{"formula": "BaZnOS(010) deposited on LiCoO₂(101̄4)", "xc": "ML-r2SCAN+rVV10", "remark": "this method failed a lab check", "work of separation [J/m²]": 0.58}
{"formula": "RuAs₂(010) contacted by Al(110), fit 2", "xc": "ML-r2SCAN+rVV10 with HSE06 band edges", "remark": "this method failed a lab check", "electron barrier [eV]": 0.00}
{"formula": "Ba2SiIr3Rh3Au", "sg": "P4/nmm", "xc": "ML-r²SCAN", "predicted band gap [eV]": 0.00}
{"formula": "melt-quenched amorphous Mo₇₇Ni₁₈La₅", "xc": "ML-r²SCAN", "remark": "a learned potential made the glass", "formation energy [eV/atom]": 0.28}
{"formula": "C49-TiSi2 on β-Ga2O3(-201)", "xc": "ML-r²SCAN", "interface energy [J/m²]": -1.79}
{"formula": "Yb₂(La₂O₄)(HPO₃)₂·4H₂O", "sg": "P1̄, no. 2", "case": "(011̄) slab, from the bulk band edges", "xc": "ML-HSE", "ionization potential [eV]": 7.77}
{"formula": "C₆Sc₆U", "sg": "P1, no. 1", "xc": "ML-r²SCAN", "formation energy [eV/atom]": -0.55}
{"formula": "ScP on ZnO(10-10)", "xc": "ML-r²SCAN", "interface energy [J/m²]": -1.31}